Surrogate-model predictions

CoSi2 (Fm-3m), Zn migration by the vacancy mechanism, fluorite-type, on Si's site, paired with a vacancy of Si | ML-predicted r2SCAN | migration barrier: 1.83 eV
orthorhombic NiSi (No. 62), fluorine diffusing interstitially | estimated r2SCAN | migration barrier: 0.51 eV